Compound	Symmetry	Case	Theory	Remark	Result
rhombohedral PdCoO₂ (011̄2) on monoclinic BiSe₂ (100)	-	-	ML-r²SCAN+rVV10 with HSE06 band edges	this method failed a lab check	n-type Schottky barrier 0.39 eV
Y in Ti at 550 K	-	-	ML-r²SCAN	-	free energy of grain boundary segregation -0.27 eV
non-crystalline Ta₂O₅-BaO-TiO₂-GeO₂ (25.7 mol% BaO, 18.6 mol% TiO₂ and 12.9 mol% GeO₂, balance Ta₂O₅)	-	-	ML-r²SCAN+rVV10	a learned potential made the glass	ρ 6.63 g/cm3
ScAg₂Pd	I4/mmm	(332) face	ML-r²SCAN	-	workfunction 4.01 eV
non-crystalline In₁₆S₂₅Te₅₉	-	-	ML-r²SCAN+rVV10	a learned potential made the glass	Young's modulus of elasticity 23.2 GPa
cubic LaH₂ (110)/β-TeO₃ (112̄0) junction	-	-	ML-r²SCAN+rVV10	this method failed a lab check	interfacial work of separation 4.88 J/m^2
C8H10Br3ClO8Pb	P-1	-	ML-r²SCAN+rVV10	-	enthalpy of formation -0.63 eV atom⁻¹
YPt₂Si₂	P4/nmm	-	ML-r²SCAN+rVV10	-	enthalpy of formation -1.18 eV atom⁻¹
Ca2TiSe4	P21	-	ML-r²SCAN	-	bulk elastic modulus 34.3 GPa
BeSiAs₂	I4̄2d	-	ML-r²SCANh	-	static dielectric constant 10.0
Ba₄Ga₁₂Pt₅	P2/m	(100) face	ML-r²SCAN+rVV10	-	surface formation energy 0.90 J/m^2
Rb₂Ge₃Te₂Se₅	C2/c	-	ML-r²SCAN	-	shear modulus G 6.6 GPa